# Properties predicted by machine learning

At the ML-r²SCAN + SOC level, K2PoF2Cl4 (space group I4/mmm, No. 139) shows a SOC-induced valence-band spin splitting of 0.00 meV.
At the ML-r²SCAN+rVV10 with HSE06 band edges level, the lithium sulfide (110)/silver aluminum sulfide (101) heterointerface shows a barrier height for electrons going from AgAlS2 to Li2S of 0.56 eV.
At the ML-DFT (r2SCAN) level, SrZrPt (space group P4/nmm, No. 129) shows an unscreened plasma energy (minimum over polarisation directions) of 1.98 eV.
At the ML-DFT (r2SCAN) level, NbCuIrGa (space group F-43m) shows a largest magnetic moment from the spin density integrated over an atomic sphere of 0.45 μB.